Learned estimates of DFT results for known or invented materials (not calculations):

With ML-r2SCAN+rVV10, we obtain for GaAlSi2Se2 (P-3m1) an orientation-averaged linear expansion coefficient α(300 K) of 7.4 10⁻⁶/K.
Calculations on HfTi2N (Cmmm) with ML-r2SCAN, quasi-harmonic to first order yield a mean linear thermal expansion coefficient at 300 K from r2SCAN of 5.9 10⁻⁶/K.
With ML-r2SCAN meta-GGA, we obtain for ScGe3 (Cmcm) an orientation-averaged linear expansion coefficient α(300 K) of 14.4 10⁻⁶/K.
Calculations on CuMg4O5 (Cmme) with ML-r2SCAN+U yield an orientation-averaged linear expansion coefficient α(300 K) of 11.1 10⁻⁶/K.
Calculations on Nb5Ga3C (P63/mcm) with ML-r2SCAN meta-GGA yield an orientation-averaged linear expansion coefficient α(300 K) of 6.9 10⁻⁶/K.
Calculations on Sc3TlCoGe (Pm-3m) with ML-r2SCAN, quasi-harmonic to first order yield a mean linear thermal expansion coefficient at 300 K from r2SCAN of 12.7 10⁻⁶/K.
With ML-r2SCAN, quasi-harmonic to first order, we obtain for YZr4Zn8 (P2/c) a mean linear thermal expansion coefficient at 300 K from r2SCAN of 12.2 10⁻⁶/K.
With ML-r2SCAN meta-GGA, we obtain for Sr9Zn9Sn2AsPd11 (C2/m) an orientation-averaged linear expansion coefficient α(300 K) of 15.9 10⁻⁶/K.
Calculations on Mn6Nb5Cu14Au (C2/m) with ML-r2SCAN, quasi-harmonic to first order yield a mean linear thermal expansion coefficient at 300 K from r2SCAN of 12.1 10⁻⁶/K.
Calculations on CaPbGeO5 (C2/c) with ML-r2SCAN, quasi-harmonic to first order yield a mean linear thermal expansion coefficient at 300 K from r2SCAN of 7.8 10⁻⁶/K.
Calculations on RuSn2 (P4) with ML-r2SCAN meta-GGA yield an orientation-averaged linear expansion coefficient α(300 K) of 9.5 10⁻⁶/K.
With ML-r2SCAN meta-GGA, we obtain for NiTa4O11 (P6322) an orientation-averaged linear expansion coefficient α(300 K) of 4.3 10⁻⁶/K.
With ML-r2SCAN meta-GGA, we obtain for Ni2In (Pnma) an orientation-averaged linear expansion coefficient α(300 K) of 14.6 10⁻⁶/K.
Calculations on Y3Ho3Bi2S12 (Pmm2) with ML-r2SCAN meta-GGA yield an orientation-averaged linear expansion coefficient α(300 K) of 10.6 10⁻⁶/K.
Calculations on BiGaO3 (Cmcm) with ML-r2SCAN, quasi-harmonic to first order yield a mean linear thermal expansion coefficient at 300 K from r2SCAN of 9.7 10⁻⁶/K.
With ML-r2SCAN meta-GGA, we obtain for Mg2Zn3Se4O (R3m) an orientation-averaged linear expansion coefficient α(300 K) of 6.7 10⁻⁶/K.
Calculations on GaPO3S (P1) with ML-r2SCAN meta-GGA yield an orientation-averaged linear expansion coefficient α(300 K) of 9.3 10⁻⁶/K.
Calculations on Hf7ZrSi7Ge (P2/m) with ML-r2SCAN, quasi-harmonic to first order yield a mean linear thermal expansion coefficient at 300 K from r2SCAN of 7.8 10⁻⁶/K.
Calculations on Fe3CoN (Pm-3m) with ML-r2SCAN meta-GGA yield an orientation-averaged linear expansion coefficient α(300 K) of 10.4 10⁻⁶/K.
Calculations on ErAg2Si2 (I4/mmm) with ML-r2SCAN, quasi-harmonic to first order yield a mean linear thermal expansion coefficient at 300 K from r2SCAN of 13.9 10⁻⁶/K.
With ML-r2SCAN meta-GGA, we obtain for Ba3Ge4 (I-4m2) an orientation-averaged linear expansion coefficient α(300 K) of 16.5 10⁻⁶/K.
With ML-r2SCAN meta-GGA, we obtain for LaW2As5 (I-42m) an orientation-averaged linear expansion coefficient α(300 K) of 8.2 10⁻⁶/K.
Calculations on SrCo4P (P1) with ML-r2SCAN, quasi-harmonic to first order yield a mean linear thermal expansion coefficient at 300 K from r2SCAN of 12.9 10⁻⁶/K.
With ML-r2SCAN, quasi-harmonic to first order, we obtain for CaAg4Ge3 (Cmcm) a mean linear thermal expansion coefficient at 300 K from r2SCAN of 20.6 10⁻⁶/K.
With ML-r2SCAN, quasi-harmonic to first order, we obtain for AuGa2In (Fm-3m) a mean linear thermal expansion coefficient at 300 K from r2SCAN of 23.8 10⁻⁶/K.
With ML-r2SCAN, quasi-harmonic to first order, we obtain for LaHfScAl3Ge2 (Cmcm) a mean linear thermal expansion coefficient at 300 K from r2SCAN of 11.0 10⁻⁶/K.
Calculations on Cr4Fe2Pb3O15 (P-1) with ML-r2SCAN, quasi-harmonic to first order yield a mean linear thermal expansion coefficient at 300 K from r2SCAN of 8.2 10⁻⁶/K.
With ML-r2SCAN, quasi-harmonic to first order, we obtain for K2MgSiO4 (Pca21) a mean linear thermal expansion coefficient at 300 K from r2SCAN of 15.1 10⁻⁶/K.
Calculations on V2CuC (P63/mmc) with ML-r2SCAN meta-GGA yield an orientation-averaged linear expansion coefficient α(300 K) of 8.1 10⁻⁶/K.
Calculations on Ti3Pt2N2 (R-3m) with ML-r2SCAN, quasi-harmonic to first order yield a mean linear thermal expansion coefficient at 300 K from r2SCAN of 9.3 10⁻⁶/K.
With ML-r2SCAN meta-GGA, we obtain for Ba2MnMg2As2O2 (I4/mmm) an orientation-averaged linear expansion coefficient α(300 K) of 14.4 10⁻⁶/K.
With ML-r2SCAN meta-GGA, we obtain for La3Ru2Cu (Pnma) an orientation-averaged linear expansion coefficient α(300 K) of 10.3 10⁻⁶/K.